Estimated by a model fitted to DFT

Na migration by the vacancy mechanism in SiC (F-43m) (3C, on C's site, paired with a vacancy of C, charge +1) was studied in ML-predicted HSE, where its migration barrier equals 5.44 eV.
The Re_Al-Ti_Al associate in sapphire (aluminum oxide) was studied in ML-HSE, where its E_bind (neutral pair from neutral constituents, > 0 is attractive) equals 0.54 eV.
Within ML-estimated HSE, the In_Hf-Hᵢ associate in polar orthorhombic hafnia (Pca2₁, no. 29) (remark: shallow levels aren't counted) is found to have an ε(0/1+) − Ev of 0.43 eV.
Within ML-predicted HSE, the Y_Al-Naᵢ associate in 2H-aluminum nitride is found to have an E_bind (Y_Al× + Naᵢ′ -> (Y_Al–Naᵢ)′, > 0 is attractive) of 0.74 eV.